Surrogate-model predictions

ML-HSE06 run on SiC, -1 state of diffusing As interstitials, 3C finished: migration barrier = 1.8 eV
surrogate r2SCAN run on InGaAs2 (P-4m2), vacancy-mediated Si_As (V_As partner) [0], ordered zinc-blende finished: hopping barrier for long-range diffusion = 2.36 eV
estimated r2SCAN run on WS2 (P63/mmc), Cu migration by the interstitial mechanism, bulk 2H, charge 0 finished: migration barrier = 0.59 eV
estimated r2SCAN run on BeO (P63mc), vacancy-mediated Cu_Be (V_Be partner) carrying total charge -1, wurtzite finished: rate-limiting migration barrier = 1.89 eV
surrogate r2SCAN run on ZnO (P63mc), interstitial Cu diffusion, wurtzite, charge +2 finished: energy barrier for diffusion (excluding formation) = 0.6 eV
ML-HSE06 run on SrTiO3 (I4/mcm), +2 state of W_int, tetragonal finished: migration energy = 1.94 eV
ML-estimated r2SCAN run on fluorite CaF2, mobile interstitial Br carrying total charge +1 finished: kinetic barrier to long-range diffusion = 1.09 eV
ML-r2SCAN run on GaN (P63mc), Cr migration by the interstitial mechanism, wurtzite, charge +2 finished: diffusion barrier = 1.52 eV
surrogate r2SCAN run on Y3Al5O12, diffusing Cr interstitials in the +1 charge state, garnet finished: kinetic barrier to long-range diffusion = 0.64 eV
ML-r2SCAN run on fluorite-type CoSi2, Mo_Si-V_Si pair finished: activation energy for migration = 2.25 eV
ML-estimated r2SCAN run on rhombohedral LiTaO3, Ni on interstitial sites with charge +3 finished: long-range migration barrier = 1.78 eV
ML-predicted r2SCAN run on TiC (Fm-3m), Au migration by the vacancy mechanism, rock-salt, on Ti's site, paired with a vacancy of Ti finished: kinetic barrier to long-range diffusion = 4.56 eV
ML-estimated HSE06 run on orthorhombic Si2N2O, interstitial Zr with charge +4 finished: diffusion barrier = 1.53 eV
surrogate r2SCAN run on rock-salt MgO, Sb(i) [+3] finished: migration enthalpy = 2.18 eV
ML-HSE06 run on zinc-blende ZnSe, Ge_Zn bound to a nearest-neighbour Zn vacancy with charge -2 finished: energy barrier for diffusion (excluding formation) = 1.68 eV
ML-predicted HSE06 run on GeO2, As_int, q = +5, α-quartz finished: hopping barrier for long-range diffusion = 1.6 eV
ML-estimated HSE06 run on In2O3, -4 state of In-site Cd with an adjacent In vacancy, bixbyite finished: diffusion barrier = 2.09 eV
estimated HSE06 run on HfO2 (P21/c), migration of interstitial chromium, monoclinic, charge +2 finished: rate-limiting migration barrier = 3.04 eV
ML-HSE06 run on GaSb (F-43m), P hopping via vacancies, zinc-blende, on Ga's site, paired with a vacancy of Ga, charge +1 finished: migration enthalpy = 2.08 eV
surrogate r2SCAN run on AlAs, interstitially diffusing Ga in charge state +1, zinc-blende finished: hopping barrier for long-range diffusion = 1.16 eV
estimated r2SCAN run on Al2O3 (C2/m), W(i)(0), θ-phase finished: kinetic barrier to long-range diffusion = 0.81 eV
ML-predicted HSE06 run on zinc-blende ZnS, interstitial Nb atoms, q = +2 finished: diffusion barrier = 1.26 eV
ML-HSE06 run on SiO2, Pd interstitial [+2], α-quartz finished: kinetic barrier to long-range diffusion = 0.52 eV
ML-predicted r2SCAN run on rock-salt TaC, Cd_Ta–V_Ta pair finished: migration barrier = 4.56 eV